Estimates for ideal, clean interfaces

Within ML-estimated r2SCAN+rVV10, P63/mcm Zr5Ge3(10-10) on Pa-3 SrN2O6(110) (remark: this method failed a lab check: work of separation) is found to have an interface separation energy of 3.97 J/m2. a tetragonal Zr2Ni (101)/cubic YbHg (100) junction was studied in ML-estimated r2SCAN+rVV10, where its interface separation energy equals 2.61 J/m2. Within ML-estimated r2SCAN+rVV10, a rutile-type RuO2 (101)/cubic Ca (100) junction is found to have an interface separation energy of 3.79 J/m2. Within ML-estimated r2SCAN+rVV10, a tetragonal Y2BiO2 (101)/monoclinic YNbO4 (010) junction (remark: this method failed a lab check: work of separation) is found to have an interface separation energy of 1.1 J/m2. a cubic YNiBi (110)/cubic CuCl (110) junction was studied in ML-estimated r2SCAN+rVV10, where its interface separation energy equals 1.22 J/m2. P-4m2 AlInP2(100) [zincblende (110)] on Cmc21 Ag5SbS4(010) was studied in ML-estimated r2SCAN+rVV10, where its interface separation energy equals 0.9 J/m2. a tetragonal Mo2N (101)/cubic Rb2Se (111) junction was studied in ML-estimated r2SCAN+rVV10 (remark: this method failed a lab check: work of separation), where its interface separation energy equals 0.5 J/m2. an AlB2-type ThNi2 (10-10)/cubic ZrRh3 (111) junction was studied in ML-estimated r2SCAN+rVV10, where its interface separation energy equals 4.01 J/m2. Within ML-estimated r2SCAN+rVV10, a tetragonal Ba2SnO4 (001)/rhombohedral InSe (0001) junction is found to have an interface separation energy of 0.31 J/m2. Within ML-estimated r2SCAN+rVV10, a MgCu2-type YNi2 (100)/tetragonal Nb5Se4 (110) junction is found to have an interface separation energy of 2.01 J/m2. an orthorhombic Y3Ge5 (010)/CsCl-type VTc (110) junction was studied in ML-estimated r2SCAN+rVV10, where its interface separation energy equals 3.26 J/m2. P63/mmc Ti(0001) on Cmcm Gd3NbO7(100) was studied in ML-estimated r2SCAN+rVV10 (remark: this method failed a lab check: work of separation), where its interface separation energy equals 2.73 J/m2. Within ML-estimated r2SCAN+rVV10, R-3m Bi(01-15) on P63/mmc Ti2InN(0001) is found to have an interface separation energy of 2.39 J/m2. a L12 PaIr3 (100)/cubic PbTe (100) junction was studied in ML-estimated r2SCAN+rVV10 (remark: this method failed a lab check: work of separation), where its interface separation energy equals 2.4 J/m2. a B2 LiTl (110)/tetragonal Mo5Ge3 (101) junction was studied in ML-estimated r2SCAN+rVV10, where its interface separation energy equals 1.84 J/m2. a hexagonal Cd (10-10)/MgCu2-type YNi2 (110) junction was studied in ML-estimated r2SCAN+rVV10, where its interface separation energy equals 2.53 J/m2. I4/mcm CoSn2(110) on P63mc Ru7B3(11-20) was studied in ML-estimated r2SCAN+rVV10, where its interface separation energy equals 3.39 J/m2. a fcc Cu (111)/orthorhombic Ge2ON2 (110) junction was studied in ML-estimated r2SCAN+rVV10 (remark: this method failed a lab check: work of separation), where its interface separation energy equals 1.78 J/m2. Within ML-estimated r2SCAN+rVV10, a rhombohedral BaSnF6 (11-20)/rhombohedral Ba3W2O9 (11-20) junction is found to have an interface separation energy of 0.36 J/m2. Within ML-estimated r2SCAN+rVV10, a monoclinic Te2O5 (100)/t-HfO2 (100) junction is found to have an interface separation energy of 1.14 J/m2. a monoclinic Sr2Ru3O10 (10-1)/orthorhombic perovskite SrNbO3 (010) junction was studied in ML-estimated r2SCAN+rVV10, where its interface separation energy equals 3.71 J/m2. a NaCl-type LiI (100)/cubic GaSb (100) junction was studied in ML-estimated r2SCAN+rVV10, where its interface separation energy equals 0.44 J/m2. a cubic ZnTe (110)/monoclinic SrBiO3 (010) junction was studied in ML-estimated r2SCAN+rVV10, where its interface separation energy equals 1.11 J/m2. a cubic HfN (100)/tetragonal CdZnTe2 (100) [zincblende (110)] junction was studied in ML-estimated r2SCAN+rVV10 (remark: this method failed a lab check: work of separation), where its interface separation energy equals 0.94 J/m2. Within ML-estimated r2SCAN+rVV10, a cubic GaAs (110)/cubic Tl2PtCl6 (110) junction is found to have an interface separation energy of 0.38 J/m2. Within ML-estimated r2SCAN+rVV10, a hexagonal TaB2 (10-12)/orthorhombic BaAg2 (112) junction is found to have an interface separation energy of 2.37 J/m2. Within ML-estimated r2SCAN+rVV10, a hexagonal Sr (10-10)/cubic Ar (111) junction (remark: this method failed a lab check: work of separation) is found to have an interface separation energy of 0.07 J/m2. Within ML-estimated r2SCAN+rVV10, a B2 NdZn (100)/cubic pyrochlore Ca2Nb2O7 (110) junction (remark: this method failed a lab check: work of separation) is found to have an interface separation energy of 1.7 J/m2. Within ML-estimated r2SCAN+rVV10, CuZn (110) on a Ta-terminated Ta2N (10−11) substrate (remark: this method has passed no lab check, and failed one on pairs that react) is found to have a work of interfacial separation per unit area of 3.83 J/m2. Within ML-estimated r2SCAN+rVV10, a cubic V3Sb (111)/hexagonal Tb (0001) junction is found to have an interface separation energy of 3.36 J/m2. Within ML-estimated r2SCAN+rVV10, a rhombohedral Pd20Te7 (01-12)/ReO3-type ScF3 (110) junction (remark: this method failed a lab check: work of separation) is found to have an interface separation energy of 0.34 J/m2. Within ML-estimated r2SCAN+rVV10, a hexagonal WC (11-20)/hexagonal V2AlC (0001) junction is found to have an interface separation energy of 6.19 J/m2.